Machine-learning estimates, not calculations

crystal & space group & system & theory & remark & result \\
\hline
zincite (zinc oxide) & - & substitutional Ge impurity at the Zn site next to a Zn self-interstitial & surrogate hybrid DFT (HSE06) & - & binding energy (positive if they attract) (Ge_Zn(0) + Zn_i(+2) + e⁻ → Ge_Zn–Zn_i(+1)) 1.02 eV \\
HfO2 & Pca21 & Fe migration by the interstitial mechanism, polar orthorhombic, charge 0 & ML-DFT (r2SCAN) & - & migration barrier 1.52 eV \\
4H-silicon carbide & P6$_3$mc & Cl interstitial defect next to a H interstitial defect & estimated hybrid DFT (HSE06) & shallow levels aren't counted & transition level above valence band (+2/0) 1.17 eV \\
wurtzite gallium nitride & P6$_3$mc & substitutional In impurity at the Ga site next to a substitutional Sn impurity at the Ga site & ML-estimated hybrid DFT (HSE06) & - & binding energy (positive if they attract) (In_Ga(0) + Sn_Ga(+1) → In_Ga–Sn_Ga(+1)) -0.02 eV \\
beta-silicon nitride & - & Be interstitial defect next to a C interstitial defect & surrogate hybrid DFT (HSE06) & shallow levels aren't counted & transition level above valence band (+2/+1) 1.38 eV \\
rutile SnO2 & P42/mnm & Cu on Sn's site next to interstitial Be & ML-hybrid DFT (HSE06) & - & binding energy (positive if they attract) (Cu_Sn(-1) + Be_i(+2) → Cu_Sn–Be_i(+1)) 1.89 eV \\
monoclinic ZrO2 & P21/c & interstitial Fe next to interstitial N & ML-estimated hybrid DFT (HSE06) & shallow levels aren't counted & transition level above valence band (+4/+3) 1.36 eV \\
aluminum arsenide (AlAs) & F$\bar{4}$3m & migration of the F$_{As}$–V$_{As}$ pair, zinc-blende, charge state -1 & surrogate hybrid DFT (HSE06) & - & migration barrier 2.62 eV \\